Properties predicted by machine learning for known or invented materials:

[ML-r²SCAN+rVV10 with HSE06 band edges] monolayer HfS2 on Cu(110) (remark: this method failed a lab check): electron barrier = 0.27 eV
[ML-DFT (r2SCAN)] Pb₃Sc/amorphous Al₂O₃ (remark: a learned potential made the glass; this method failed a lab check): effective work function = 3.76 eV
[ML-hybrid DFT (HSE06)] monoclinic Ca₂CuTb₃O₈ in Cm: electronic permittivity = 4.23
[ML-r²SCAN+U+rVV10] ThO2 in P21, (010) surface: ionization energy = 6.11 eV